These calculated values have been blurred a little, so none is exact.

Our approximate DFT (r2SCAN) estimate of the solute segregation energy ΔE_seg referenced to a bulk-like site in Ge for interstitial fluorine at the interface of germanium grown on (001)-oriented silicon (0.84×10¹⁴/cm²) is about -0.02 eV.
What does approximate DFT (r2SCAN) give for the energy to transfer the dopant from the In0.5Ga0.5P interior to the interface of Ge substituting for Al, Ga or In at the In0.5Al0.5P/In0.5Ga0.5P(001) interface (0.78×10¹⁴/cm²)? about 0.0 eV.
According to approximate DFT (r2SCAN), the solute segregation energy ΔE_seg referenced to a bulk-like site in Si for B in place of Ge or Si at the interface of Ge on Si(110) (1.59×10¹⁴ per cm²) equals about -0.39 eV.
Estimated energy to transfer the dopant from the In0.5Ga0.5As interior to the interface for substitutional Mg on the Ga or In site at the In0.5Ga0.5As/InP(001) heterointerface (1.43×10¹⁴/cm²) (approximate hybrid DFT (HSE06)): about 0.1 eV.
For substitutional S on the As or P site at the In0.5Al0.5As/InP(001) heterointerface (1.43×10¹⁴/cm²), we find the approximate hybrid DFT (HSE06) energy to transfer the dopant from the InP interior to the interface to be about -0.04 eV.
For Sb in place of Ge or Si at the interface of Si0.75Ge0.25 on Si(001) (1.69×10¹⁴ per cm²) (remark: the alloy is an ordered stand-in), the approximate DFT (r2SCAN) solute segregation energy ΔE_seg referenced to a bulk-like site in Si is 0.0 eV.
